Values estimated by a neural network (not simulated directly):

Rb₃Mn₂SiI₄Cl₅ (space group P1) by ML-r2SCAN+rVV10 -> effective mass of a hole (m*h) 2.45 m_0
MnBiAuS₄ (space group I4₁/acd) by ML-r2SCAN+rVV10 -> plasma frequency 1.76 eV